These calculated values have been blurred a little, so none is exact.

Checked the approximate r2SCAN with HSE06 band edges hole barrier for a ScGa contact to Ge(001) (remark: this method failed its lab check) and got 0.33 eV.
Based on approximate r2SCAN+rVV10 with HSE06 band edges, the hole barrier for tetragonal CuGaTe₂(103) covered by hexagonal Nb₄AlC₃(0001) (remark: this method failed a lab check: a barrier's change between two metals on one substrate) is estimated at 0.5 eV.
Property: hole barrier; system: α-BiNbO₄(010) covered by cubic ZrIr₃(111) (remark: this method failed a lab check: a barrier's change between two metals on one substrate); approximate r2SCAN+rVV10 with HSE06 band edges value: about 2.12 eV.
In the case of Ti2AlC on c-BN(110) (remark: this method failed its lab check), the hole barrier from approximate r2SCAN with HSE06 band edges is about 2.22 eV.
The approximate r2SCAN with HSE06 band edges data give the hole barrier for a Zr₅Si₃ contact to diamond(111) (remark: this method failed its lab check) as 1.39 eV.
Approximate r2SCAN+rVV10 with HSE06 band edges predicts the hole barrier for tetragonal InPS₄(100) covered by tetragonal SrNb₄O₆(001) (remark: this method failed a lab check: a barrier's change between two metals on one substrate) to be about 1.3 eV.
Turning to a Mo₂B contact to GaN(0001̄) (remark: this method failed its lab check), the approximate r2SCAN with HSE06 band edges hole barrier amounts to 2.33 eV.
Density functional theory with approximate r2SCAN+rVV10 with HSE06 band edges puts the hole barrier for Pm-3m ScRh3(100) on Pnma YCuS2(100) (remark: this method failed a lab check: a barrier's change between two metals on one substrate) at about 1.7 eV.
For a system consisting of a TaCr₂ contact to GaN(0001̄) (remark: this method failed its lab check), the approximate r2SCAN with HSE06 band edges hole barrier is about 2.5 eV.
If approximate r2SCAN with hybrid band edges is used for the amorphous Al₀.₇Ta₀.₃O₁.₃₁N₀.₃₃/GaN interface (remark: a learned potential made the glass), the resulting hole barrier is about 0.47 eV.
For the hole barrier for an Er₃Si₅ contact to Si(001), with Ba segregated at the interface (remark: this method failed its lab check; 4f levels left out), the approximate r2SCAN with HSE06 band edges value is about 0.55 eV.
Checked the approximate r2SCAN+rVV10 with HSE06 band edges hole barrier for P-6m2 MoP(10-11) on Pnma GdGaO3(100) (remark: this method failed a lab check: a barrier's change between two metals on one substrate; 4f levels left out) and got 3.58 eV.
Approximate r2SCAN+rVV10 with HSE06 band edges puts the hole barrier for P4/nmm ZrSiS(001) on Ama2 Sr2SnS4(100) (remark: this method failed a lab check: a barrier's change between two metals on one substrate) at about 1.3 eV.
The approximate r2SCAN with HSE06 band edges functional places the hole barrier for a Sn contact to Si(111) at about 0.33 eV.
At the approximate r2SCAN with HSE06 band edges level, the hole barrier for Au on ZnS(110) (remark: this method failed a lab check: a barrier's change between two contacts on one III–V crystal; this method failed a lab check: a barrier's change between two nitrides or other such compounds on Si or Ge) is 2.26 eV.
Density functional theory with approximate r2SCAN+rVV10 with HSE06 band edges puts the hole barrier for Fd-3m Bi2Ir2O7(100) on P4/nmm CaHCl(001) (remark: this method failed a lab check: a barrier's change between two metals on one substrate) at 2.17 eV.
For reference, the approximate r2SCAN with HSE06 band edges hole barrier for a Sm contact to AlGaN₂(101̄0) (remark: this method failed its lab check; 4f levels left out) is 2.81 eV.
According to approximate r2SCAN with HSE06 band edges, the hole barrier for an YAs contact to Cd₂SeTe(001) (remark: this method failed a lab check: a barrier's change between two contacts on one III–V crystal; this method failed a lab check: a barrier's change between two nitrides or other such compounds on Si or Ge) equals 0.98 eV.
